ML-r²SCAN gives Y2IrPd3Ga4 (P-4m2) a Drude plasma energy ħΩ_p of 4.53 eV.
ML-r²SCAN gives NbNi2Ir (P4/mmm) a Drude plasma energy ħΩ_p of 2.92 eV.
ML-r²SCAN predicts that C₂FeGa₂V₃ (P3m1, no. 156) has a Drude plasma energy ħΩ_p of 2.49 eV.
ML-r²SCAN gives Nb8Pd (I4/mmm) a Drude plasma energy ħΩ_p of 4.95 eV.